Estimates, from a fitted model

Each compound, then its ML-estimated enthalpy of formation [eV/atom]
CdBiTe2Cl, -0.53
HoIO, -3.01
Cs2Cu2O3, -1.17
CdTeS4, -0.25
NbTi0.77Cu1.23, -0.09
SO, -0.85
NiMo6O13 (space group No. 148), -1.94
RhF4 (rhodium(IV) fluoride), -1.55